GaN/In0.1875Ga0.8125N on In0.375Al0.625N(0001); ML-HSE06+SOC (remark: this method failed a lab check); electron barrier from the first layer into the second -0.40 eV